Estimated by a model fitted to DFT

When a Ge–Sc defect pair (Ge_In–Sc_In) in bixbyite indium(III) oxide (space group Ia-3) is calculated with ML-HSE06, the pair binding energy ((Ge_In-Sc_In)^+1 formed from Ge_In^+1 + Sc_In^0, energy released on pairing) is 0.03 eV.
We ran ML-predicted HSE06 on an I–S defect pair (I_O–S_O) in hafnon (hafnium orthosilicate) and found that its pair binding energy ((I_O-S_O)^+1 formed from I_O^+1 + S_O^0, energy released on pairing) is 0.54 eV.
When Li on Hf's site next to Y on Hf's site in monoclinic HfO2 (space group P21/c) is calculated with ML-predicted HSE06, the pair binding energy ((Li_Hf-Y_Hf)^0 formed from Li_Hf^+1 + Y_Hf^-1, energy released on pairing) is 0.95 eV.
We ran estimated HSE06 on a Si–F defect pair (Si_In–F_i) in CuAu-I ordered InGaAs2 (space group P-4m2) (an ordered alloy) and found that its pair binding energy (n-type limit, EF = Ec, energy released on pairing) is 0.46 eV.
We ran ML-estimated HSE06 on Al on Ga's site next to Ti on In's site in InGaZnO4 (space group P2/m) (an ordered alloy) and found that its pair binding energy (neutral pair from neutral constituents, energy released on pairing) is 0.01 eV.
When a F–N defect pair (F_N–N_B) in h-boron nitride is calculated with ML-predicted HSE06, the pair binding energy ((F_N-N_B)^-1 formed from F_N^-1 + N_B^0, energy released on pairing) is 3.78 eV.
When a B–vacancy defect pair (B_W–Va_W) in tungstenite (tungsten disulphide) (space group P6_3/mmc) is calculated with ML-HSE06, the pair binding energy ((B_W-Va_W)^-1 formed from B_W^-1 + Va_W^0, energy released on pairing) is 1.07 eV.
When Mo on Al's site next to a vacancy of Al in rhombohedral LaAlO3 (space group R-3c) is calculated with surrogate HSE06, the pair binding energy ((Mo_Al-Va_Al)^0 formed from Mo_Al^+3 + Va_Al^-3, energy released on pairing) is 1.64 eV.